antimony (0001)–titanium monoboride (210) interface / ML-r2SCAN+rVV10 (remark: this method failed a lab check) / interface separation energy 1.53 J/m2
Ru3Sr on amorphous HfO2 with 7 O/nm² between them / ML-DFT-r2SCAN (remark: a learned potential made the glass) / rigid work of separation 2.81 J/m2